Estimated by a model fitted to DFT

1. HfO2 (Pca21), Ni on the Hf sublattice and substitutional F on the O site on neighbouring sites: estimated HSE06 binding energy when E_F lies at the conduction band's bottom 0.85 eV
2. 4H-SiC (P63mc), C atom at an interstitial site beside As in place of one C atom: ML-predicted HSE06 binding energy (positive if they attract) (As_C(+1) + C_i(0) → As_C–C_i(+1)) 0.08 eV
3. wurtzite ZnO (P63mc), Te on O's site next to Y on Zn's site: ML-estimated HSE06 E_B (neutral) 0.03 eV
4. cubic In2O3, F replacing an O atom next to a Na_i interstitial: estimated HSE06 complex binding energy for total charge +2 -0.33 eV
5. alpha-Ge, Ga-on-Ge substitution in the first coordination shell of a single Ag atom replacing Ge: ML-predicted HSE06 pair binding energy (Ag_Ge(0) + Ga_Ge(-1) → Ag_Ge–Ga_Ge(-1)) 0.38 eV
6. quartz-type GeO2, Fe-on-Ge substitution and the B_Ge substitutional defect on neighbouring sites: ML-HSE06 binding energy when E_F lies at the host's own trapped hole's level 0.28 eV
7. α-Al2O3, Cu_i interstitial paired with an extra, interstitial Fe atom: ML-estimated HSE06 binding energy (positive if they attract) (Fermi level at the conduction band's bottom) 0.98 eV
8. hexagonal La2O3 (P-3m1), C on O's site next to Te on O's site: estimated HSE06 binding energy in the neutral charge state 1.59 eV
9. C (Fd-3m), single Sr atom replacing C paired with one N atom in place of a host C atom at nearest-neighbour distance: ML-predicted HSE06 binding energy (positive if they attract) (between neutral defects) 5.39 eV
10. wurtzite GaN (P63mc), nearest-neighbor pair of tungsten replacing a gallium atom and substitutional phosphorus on the gallium sublattice: ML-predicted HSE06 binding energy (attraction positive) for P_Ga(+2) + W_Ga(+1) → P_Ga–W_Ga(+3) -0.63 eV
11. wurtzite aluminium nitride, pair made of a substitutional Y impurity at the Al site and interstitial vanadium: ML-predicted DFT-HSE06 binding energy (positive if they attract) (Y_Al(0) + vanadium_i(+3) → Y_Al–vanadium_i(+3)) 0.31 eV
12. bixbyite Y2O3, Al at a site normally held by Y next to the C interstitial: surrogate HSE06 fixed-charge binding energy (q = +1) 1.36 eV
13. monoclinic ZrO2, Cd on Zr's site next to W on Zr's site: ML-HSE06 binding energy (positive if they attract) (between neutral defects) 5.25 eV
14. InGaZnO4 (P2/m), Si at a site normally held by In with Hf substituting for Zn as its nearest neighbour, an ordered alloy: surrogate HSE06 pair binding energy for a Fermi level at mid-gap -0.23 eV